Neural-network predictions for possibly hypothetical materials

| compound | space group | system | theory | remark | result |
|---|---|---|---|---|---|
| Pb(111) on Mo-ended MoC(0001) (tungsten carbide structure) | - | - | ML-r²SCAN+rVV10 | this method failed a lab check | ideal work of separation 2.41 J/m² |
| Ag₂Ga₂Te₃S | C2 | H interstitial | an ML model of the study of a defect (r²SCAN, against HSE06's band edges) | further charges may be stable | E_f(defect) at E_F = (E_V + E_C)/2 for the most favorable chemical potentials 1.60 eV |